# Learned estimates of DFT results for known or invented materials (not first-principles results)

Calculations on Ca2AgAl in Cmcm with ML-DFT (r2SCAN) yield a ΔHf of -0.26 eV per atom.

With ML-r2SCAN+U, we obtain for Ba6Si4O13 in C2/m a ΔHf of -3.23 eV per atom.

With ML-hybrid DFT (HSE06), we obtain for RuPo2O6 in Pbcn a ΔHf of -0.90 eV per atom.

With ML-DFT (r2SCAN), we obtain for Al5BiP4 in P2_1 a ΔHf of -0.55 eV per atom.

Calculations on Sr8PtSi2O14 in C2 with ML-r2SCAN+U yield a ΔHf of -2.99 eV per atom.

With ML-DFT (r2SCAN), we obtain for Ta15Mn6Mo4Pd5 in P4/mmm a ΔHf of -0.16 eV per atom.

With ML-DFT (r2SCAN), we obtain for BaSiBi in Cmcm a ΔHf of -0.58 eV per atom.

With ML-r2SCAN+U, we obtain for Ba2RuReO6 in P6_3/m a ΔHf of -2.26 eV per atom.

Calculations on ScCuSb2 in Pm with ML-DFT (r2SCAN) yield a ΔHf of -0.47 eV per atom.

With ML-r2SCAN+U, we obtain for NaLiMnCl4 in Imma a ΔHf of -1.87 eV per atom.

With ML-r2SCAN+rVV10, we obtain for Cr6BiSb3Te2 in C2/m a ΔHf of -0.16 eV per atom.

With ML-hybrid DFT (HSE06), we obtain for BeMn2Ti3(AsO4)6 in R3 a ΔHf of -1.93 eV per atom.